Output of a DFT surrogate.

Zr2IrAg (Pmc21) by ML-r2SCAN => reflectance (650 nm) 52 %
SZr3Ir2 (Pmc2_1) by ML-r2SCAN => reflectance (650 nm) 51 %